Surrogate-model predictions

Calculations on C15 YNi2(111)/hexagonal K3As(0001) with surrogate r2SCAN+rVV10 (remark: this method failed a lab check: work of separation) yield a work of separation of 1 J/m².
Calculations on fcc Pd(110)/orthorhombic PtSi(100) with surrogate r2SCAN+rVV10 yield a work of separation of 4.21 J/m².
With surrogate r2SCAN+rVV10, we obtain for P6/mmm HfB2(10-11) on Fm-3m NbC(100) a work of separation of 2.95 J/m².
Calculations on cubic CsCl(110)/tetragonal Ba2CaWO6(101) with surrogate r2SCAN+rVV10 yield a work of separation of 0.75 J/m².
With surrogate r2SCAN+rVV10, we obtain for Pm-3m CoGa(110) on I41/amd Mg2NF(001) (remark: this method failed a lab check: work of separation) a work of separation of 1.23 J/m².
With surrogate r2SCAN+rVV10, we obtain for orthorhombic BeSiN2(010)/cubic K2SnCl6(110) a work of separation of 0.47 J/m².
Calculations on orthorhombic FeAl3Si2(100)/monoclinic AlNbO4(001) with surrogate r2SCAN+rVV10 (remark: this method failed a lab check: work of separation) yield a work of separation of 0.76 J/m².
With surrogate r2SCAN+rVV10, we obtain for orthorhombic BaCl2(100)/zinc-blende ZnTe(110) a work of separation of 0.36 J/m².